| compound | theory | remark | electron Schottky barrier [eV] |
|---|---|---|---|
| TaN(100)/1L WSe₂ contact | ML-r2SCAN+rVV10 with HSE06 band edges | this method failed a lab check | 0.44 |
| NiSi₂(110)/1L ZrS₂ contact | ML-r2SCAN+rVV10 with HSE06 band edges | this method failed a lab check | 0.35 |